Calculated results with some random noise added

{"formula": "monoclinic HfO2", "case": "O interstitial beside a S atom occupying an O site", "xc": "approximate HSE06", "remark": "S_O–O_i(0) has rearranged away from the named sites", "binding energy, neutral complex from neutral partners [eV]": 1.82}
{"formula": "InGaZnO4", "sg": "P2/m", "case": "one H atom in an interstitial position and one Hf atom in place of a host In atom on neighbouring sites, an ordered alloy", "xc": "approximate HSE06", "binding energy when E_F lies at mid-gap [eV]": -0.01}
{"formula": "4H-SiC", "sg": "P63mc", "case": "As occupying one Si site as a nearest neighbour of Cl occupying one C site", "xc": "approximate HSE06", "binding energy (positive if they attract) (As_Si(+1) + Cl_C(0) → As_Si–Cl_C(+1)) [eV]": 0.63}